Compound; Symmetry; System; Method; Result
tetragonal magnesium cadmium zinc sulfide MgCd2ZnS4; I-4, no. 82; -; ML-r2SCAN+rVV10; average lattice thermal conductivity κ_L at 300 K without isotope scattering (Boltzmann transport equation, r2SCAN) 7.9 W m⁻¹ K⁻¹
tetragonal mercury zinc sulfide HgZnS2; P-4m2, no. 115; at 300 kelvin; ML-DFT-r2SCAN; phonon thermal conductivity of the isotopically pure crystal 2.12 W m⁻¹ K⁻¹
LaCaRhGeO6; P21; -; ML-DFT-r2SCAN; average lattice thermal conductivity κ_L at 300 K without isotope scattering (Boltzmann transport equation, r2SCAN) 4.5 W m⁻¹ K⁻¹
rhombohedral Na2Zn2Cu8Sn2S11; R3, no. 146; -; ML-r2SCAN+rVV10; average lattice thermal conductivity κ_L at 300 K without isotope scattering (Boltzmann transport equation, r2SCAN) 1.13 W m⁻¹ K⁻¹
monoclinic barium tungsten oxide BaW2O6; C2/m, no. 12; at 300 kelvin; ML-DFT-r2SCAN; phonon thermal conductivity of the isotopically pure crystal 4.0 W m⁻¹ K⁻¹
monoclinic AsO2; P21, no. 4; at 300 kelvin; ML-r2SCAN+rVV10; phonon thermal conductivity of the isotopically pure crystal 2.77 W m⁻¹ K⁻¹
tetragonal Ga4GeSb2Te; I-42m, no. 121; -; ML-r2SCAN+rVV10; average lattice thermal conductivity κ_L at 300 K without isotope scattering (Boltzmann transport equation, r2SCAN) 13.8 W m⁻¹ K⁻¹
rhombohedral Si4Ag2SnIr2Se5; R3, no. 146; temperature: 300; ML-r2SCAN+rVV10; average lattice thermal conductivity κ_L at 300 K without isotope scattering (Boltzmann transport equation, r2SCAN) 2.22 W m⁻¹ K⁻¹